{"formula": "Y4Pd3Pt", "sg": "#6", "xc": "ML-r²SCAN", "ε″(633 nm)": 14.5}